According to ML-r2SCAN, the (211) facet of AgSr3V4O12 (Im-3) has a surface energy of 0.96 J m-2.

According to ML-HSE06, V_O in MgBi2O6 (P-31m) (remark: further charges may be stable) has a (0/1-) defect level above the top of the valence band of 2.05 eV.

At the ML-r2SCAN level, the TiH2/diamond (100) contact shows a γ_int of 3.05 J m-2.

At the ML-r2SCAN level, a dilute Mo solute in Mn (I-43m) shows a solution enthalpy referenced to the pure solute element of -0.02 eV.

According to ML-r²SCAN+rVV10, glassy BiAlOx (Bi:Al = 77:23) (remark: a learned potential made the glass) has a mass per unit volume of 7.60 g/cm^3.

At the ML-r2SCAN level, amorphous Ta36Ge17Nb47 (remark: a learned potential made the glass) shows a static dielectric constant of 18.9.

At the ML model of a dielectric-dependent hybrid + SOC level, the AgTaO3/YScO3 heterojunction on a (001) BaZr0.75Sn0.25O3 substrate (remark: this method failed a lab check) shows a CBO (YScO3 − AgTaO3) of 2.33 eV.

At the ML-r²SCAN, quasi-harmonic to first order level, Hg2SiO4 (P321) shows a r²SCAN orientation-averaged coefficient of linear thermal expansion at 300 K of 9.5 ppm/°C.